Values estimated by a neural network for possibly hypothetical materials.

When Bi4AlTe2Se [P2/m] is calculated with ML-r²SCAN+rVV10, the dip reflectance is 68.0 %. We ran ML-r²SCAN+rVV10 on NiCaSb<sub>2</sub> [Cmcm] and found that its dip reflectance is 39.8 %. We ran ML-r²SCAN on Sr<sub>6</sub>AgCa [P4/mmm] and found that its dip reflectance is 49.2 %. When Na3Ni4Sb [R-3m] is calculated with ML-r²SCAN, the dip reflectance is 38.5 %. We ran ML-r²SCAN on Sn<sub>2</sub>Pd<sub>8</sub>Zr [C2/m] and found that its dip reflectance is 52.7 %. We ran ML-r²SCAN on GaNi<sub>4</sub>Pt<sub>3</sub> [I4/mmm] and found that its dip reflectance is 59.1 %. When Pt<sub>8</sub>Si [P2<sub>1</sub>/m] is calculated with ML-r²SCAN, the dip reflectance is 59.3 %. We ran ML-r²SCAN on Zn<sub>4</sub>Os<sub>4</sub>Sr [I4/m] and found that its dip reflectance is 47.3 %. When Zn<sub>11</sub>GaZr [C2/m] is calculated with ML-r²SCAN, the dip reflectance is 59.7 %. When ThGeTe [I4/mmm] is calculated with ML-r²SCAN+rVV10, the dip reflectance is 32.8 %. When IrGaNi<sub>6</sub> [P4/mmm] is calculated with ML-r²SCAN, the dip reflectance is 61.8 %. We ran ML-r²SCAN+rVV10 on Tl2AgAuCl6 [Fm-3m] and found that its dip reflectance is 6.0 %.